These calculated values have been blurred a little, so none is exact

β-Ga2O3 in C2/m, S on O's site next to S on O's site by approximate HSE06 hybrid DFT (remark: S_O–S_O(+4) may not be converged; the host may rearrange around S_O–S_O(+4); S_O(+4) may not be converged; the host may rearrange around S_O(+4)) => binding energy (positive if they attract) (Fermi level at the host's own trapped hole's level) -4.53 eV
monoclinic hafnia in P2_1/c, La_Hf–Ta_Hf by approximate HSE06 hybrid DFT (remark: the host may rearrange around La_Hf–Ta_Hf(+2); the host may rearrange around La_Hf(+1)) => binding energy (positive if they attract) (La_Hf(+1) + Ta_Hf(+1) → La_Hf–Ta_Hf(+2)) -0.18 eV
monoclinic ordered Hf0.5Zr0.5O2 in Pc, Al_Zr–H_i, alloy in an ordered configuration by approximate HSE06 hybrid DFT => binding energy (positive if they attract) (Al_Zr(-1) + H_i(+1) → Al_Zr–H_i(0)) 0.63 eV
rhombohedral LaAlO3 in R-3c, F on O's site next to Mg on Al's site by approximate HSE06 hybrid DFT => binding energy (positive if they attract) (F_O(+1) + Mg_Al(+1) → F_O–Mg_Al(+2)) 0.58 eV
diamond-cubic Ge in Fd-3m, Ga on Ge's site next to S on Ge's site by approximate HSE06 hybrid DFT => binding energy (positive if they attract) (Ga_Ge(-1) + S_Ge(+1) → Ga_Ge–S_Ge(0)) 0.65 eV
tungstenite (tungsten disulphide) in P6_3/mmc, V_W–V_W by approximate HSE06 hybrid DFT => binding energy (positive if they attract) (v_W(0) + v_W(0) → v_W–v_W(0)) 2.8 eV
3C-gallium(III) phosphide, N_P–V_Ga by approximate HSE06 hybrid DFT (remark: N_P–v_Ga can rearrange into a lower defect; v_Ga can rearrange into a lower defect) => binding energy (positive if they attract) (N_P(0) + v_Ga(0) → N_P–v_Ga(0)) -0.07 eV
4H-silicon carbide, Be_Si–Ga_Si by approximate HSE06 hybrid DFT => binding energy (positive if they attract) (Be_Si(-2) + Ga_Si(-1) → Be_Si–Ga_Si(-3)) -1.43 eV
diamond (carbon), P_C–V_C by approximate HSE06 hybrid DFT => binding energy (positive if they attract) (P_C(+1) + v_C(-2) → P_C–v_C(-1)) 9.25 eV
hexagonal gallium(III) nitride, B_Ga–H_i by approximate HSE06 hybrid DFT => binding energy (positive if they attract) (between neutral defects) 1.93 eV
zinc-blende AlAs in F-43m, vacancy of As next to interstitial H by approximate HSE06 hybrid DFT => binding energy (positive if they attract) (v_As(+1) + H_i(+1) → v_As–H_i(+2)) 1.27 eV
cubic BN (boron nitride) in F-43m, C_B–V_N by approximate HSE06 hybrid DFT (remark: C_B–v_N can rearrange into a lower defect; v_N can rearrange into a lower defect) => binding energy (positive if they attract) (C_B(+1) + v_N(0) → C_B–v_N(+1)) 1.88 eV
wurtzite AlN in P63mc, Ga on Al's site next to interstitial N by approximate HSE06 hybrid DFT => binding energy (positive if they attract) (Ga_Al(0) + N_i(+1) → Ga_Al–N_i(+1)) -0.28 eV